Machine-learning estimates, not calculations

crystal	theory	remark	W_sep [J/m2]
monoclinic Cu2GeS3(010)/tetragonal Cu2ZnGeS4(110) interface	ML-predicted r2SCAN+rVV10	-	0.83
cubic LaMg3(111)/cubic Mo(100) interface	ML-predicted r2SCAN+rVV10	-	2.97
hexagonal Ti2GaC(0001)/cubic Ta(110) interface	ML-predicted r2SCAN+rVV10	-	4.85
Ce(111)/diamond-type C(111)	ML-predicted r2SCAN+rVV10	this method failed its lab check	2.15
rhombohedral PdCoO2(01-12)/hexagonal Ta3AlC2(0001) interface	ML-predicted r2SCAN+rVV10	-	3.94
monoclinic La2Si2O7(001)/cubic KMgF3(100) interface	ML-predicted r2SCAN+rVV10	-	0.86
monoclinic La2SiO5(100)/orthorhombic ZnSiN2(010) interface	ML-predicted r2SCAN+rVV10	-	1.57
orthorhombic NbB(010)/rhombohedral ZnPtF6(01-12) interface	ML-predicted r2SCAN+rVV10	this method failed a lab check: work of separation	4.83